Estimates only: a machine-learned model predicted what each named method would give, and no value below is a calculation or measurement. Some random noise has been added.

Estimated r2SCAN predicts the work of separation (relaxed, with the impurity staying on whichever surface gives the lower energy) for the Tl(0001)/rock salt-type TaN(110) interface with N at a dose of 7.3e14 cm^-2 (remark: not checked against measurements) to be 0.5 J m-2.
Our estimated r2SCAN estimate of the segregation energy (minimum dopant energy over interface sites minus its energy within the semiconductor) for one Nb atom in an interstitial position in the interfacial region of Ir/Si(100) (remark: an idealized interface) is about -2.4 eV.
At the estimated r2SCAN level, the work of separation (relaxed separated slabs minus the joined interface, per unit area, with the impurity on its preferred side) for the interface between Ag(111) and La2SiO5(-101) containing 8.3e14 S atoms per square centimetre (remark: not checked against measurements) is 0.1 J m-2.
The value we adopt for the estimated HSE06 E_bind (neutral defects, energy cost of separating the pair) of a Sb–Sc defect pair (Sb_{Al}–Sc_{i}) in aluminium nitride (AlN) is about 0.1 eV.
For ZrC(001) coated with W(110), with Mg at 0.58 monolayer coverage at the boundary (remark: this method has passed no lab check, and failed one on pairs that react), the work of adhesion (energy per area to part the interface into relaxed surfaces, leaving the impurity where the energy is lower) at the estimated r2SCAN+rVV10 level of theory is 2.4 J m-2.
Density functional theory with estimated r2SCAN+rVV10 puts the impurity-modified work of separation for the Os(0001)/PtCoO2(01-12) interface after the addition of 2.9 Mg atoms per square nanometre (remark: this method has passed no lab check, and failed one on pairs that react) at about 1.47 J m-2.
